Output of a DFT surrogate (not first-principles results).

formula & symmetry & system & functional & surface formation energy [J m⁻²] \\
\hline
trigonal NbAlO$_3$ & P321 & (11$\bar{2}$1) facet & ML-r2SCAN+rVV10 & 2.16 \\
NbMoZn4 & Fmm2 & (201) surface & ML-DFT (r2SCAN) & 1.98 \\
tetragonal AgAsIn$_{2}$Te$_{2}$ (0 0 1) surface & I$\bar{4}$m2 & - & ML-DFT (r2SCAN) & 0.20 \\
cubic Ru$_6$W$_2$B & Fm$\bar{3}$m & (311) facet & ML-RPBE & 2.66 \\